Estimates, from a fitted model

Columns: ML-estimated modulus of elasticity [gigapascals]; ML-estimated incompressibility [GPa]
CdSi2 = 86 69
HfCrAs = 209 140
Sm4Ti4H2O15 = 179 150
Ti0.54Ta0.209Zr0.011V0.24C = 479 270
C1.68Ga2.32 = 218 140
VPt5 = 257 260
ZrAs2O7 = 111 74
Ti0.54Ta0.22V0.24C0.4N0.6 = 439 300
RhSbS4 = 70 44
YbSiCo2 = 161 140
SnFe5 (R32, rhombohedral) = 159 130
KZn3H12N2 = 25.9 15
LaRh = 57 79
NdO2 = 165 160
Hf3Si0.4Ge0.6C2 = 301 190
Tm(NiP)2 = 216 150
BaNa6O4 = 73 52
Ti2V8Ca9N = 49.2 46
Hf2V8B9As = 426 230
Ti0.65Ta0.1078Nb0.0022Co0.24C = 391 270
Ti4Co2Sn2C3 = 221 170
Fe2SnN = 142 130
Ba0.01VIr0.99 = 317 270
Fe0.15Pd0.85 = 170 190